Crystal	Method	Remark	Result
interface between crystalline Au3Zr and a-Al2O3	ML-DFT (r2SCAN)	a learned potential made the glass	unrelaxed work of separation 2.0 J/m²
fluorite CaF2(111) on cubic AlP(110)	ML-r²SCAN+rVV10 with HSE06 band edges	-	valence band step from the substrate to the film -5.3 eV